Estimated by a model fitted to DFT

Task: estimate the estimated HSE06 hybrid DFT result for the Be-Ge pair (Be<sub>Zr</sub>–Ge<sub>Zr</sub>) in HfZrO<sub>4</sub> (HZO) (Pc) (alloy in an ordered configuration).
Answer: binding energy (energy cost of separating the pair) for neutral pair from neutral constituents 0.82 eV

Task: estimate the estimated HSE06 hybrid DFT result for the Re-Si pair (Re<sub>B</sub>–Si<sub>B</sub>) in hexagonal boron nitride.
Answer: binding energy (energy cost of separating the pair) for Re<sub>B</sub><sup>+1</sup> + Si<sub>B</sub><sup>+1</sup> -> (Re<sub>B</sub>-Si<sub>B</sub>)<sup>+2</sup> -0.49 eV

Task: estimate the surrogate HSE06 hybrid DFT result for the Ag-Bi pair (Ag<sub>Si</sub>–Bi<sub>Si</sub>) in silicon-I (remark: shallow levels aren't counted).
Answer: (+1/0) charge transition level below the CBM 0.81 eV

Task: estimate the ML-predicted r2SCAN meta-GGA result for diffusion of interstitial Co in ordered zinc blende SiGe (charge state 0).
Answer: migration barrier 0.4 eV